Estimates, from a fitted model

For each compound: ML-estimated Debye θ [kelvin]; ML-estimated temperature of fusion [K]; ML-estimated bulk modulus [GPa]; ML-estimated coefficient of thermal conductivity [W m⁻¹ K⁻¹]; ML-estimated energy of formation [eV per atom]
MgMnPt3: 267 1660 173 28 -0.63
NiS$_{1.82}$Se$_{0.18}$: 404 1177 89 4.0 -0.42
ZrAu: 267 1896 141 37 -0.59
SrMg$_{2}$P$_{2}$: 424 1838 55 6.9 -1.13
Ba$_{2}$Cu$_{2}$Zn(SO)$_{2}$: 294 1485 75 1.6 -1.72
Bi$_{2}$P$_{4}$S$_{13}$: 214 846 23.3 1.3 -0.30
Be$_{16}$Os$_{6}$Pt$_{7}$: 401 1923 259 39 -0.46
K$_{3}$Cu$_{4}$S$_{4}$: 264 1081 40.5 1.2 -0.78
Cs$_{3}$Ag$_{4}$I$_{7}$: 98.7 720 13.4 0.22 -1.00
CoSbO: 411 1418 147 6.3 -0.91
LaC$_{2}$RhNi: 345 1667 140 12 -0.40
PtAu4: 180 1339 191 180 0.00
Sr$_{2}$Mn$_{2}$CuP$_{2}$O$_{2}$: 314 1578 75 2.5 -1.62
CaMg$_{2}$Pd$_{2}$: 273 1119 66 72 -0.59
Ca$_{2}$ReNiO$_{6}$: 465 1719 170 3.0 -2.36
Ti0.96Sn0.04: 391 1761 107 13 -0.10
Re$_{3}$Ge$_{6.92}$Ga$_{0.08}$: 425 1585 177 13 -0.04
Ti1.28Ni2Si1.72: 528 1862 186 6.6 -0.76
Ce$_{2}$Ge$_{5}$Pd$_{3}$: 275 1368 106 9 -0.80
YbPt$_{2}$B: 214 1711 175 10 -0.87
Mo$_{5}$P$_{0.5}$B$_{2.5}$: 517 2444 293 23 -0.39
Mn$_{2.15}$Ir$_{4.99}$Pd$_{0.01}$B$_{2}$: 293 1773 263 11 -0.35
SrNiP: 322 1488 81 19 -0.96
Hf$_{4}$Co$_{2}$O: 223 1827 171 4.0 -1.06
HoGa$_{3}$Se$_{2}$: 246 1218 57 7.8 -1.00
LaGe$_{4}$Co: 329 1293 96 17 -0.52
RhNiGe: 336 1357 194 8 -0.44
CeSi$_{2}$W$_{2}$C: 358 2217 184 13 -0.47
Ce$_{3}$Ni$_{4}$Sn$_{4}$ (Immm): 254 1458 86 5.6 -0.66
Pd$_{5}$Au$_{6}$: 216 1417 177 140 -0.09
Co$_{0.61}$Fe$_{1.39}$CrGa: 417 1406 167 4.9 -0.14
SmIr$_{4}$Si$_{12}$: 384 1733 173 9 -0.52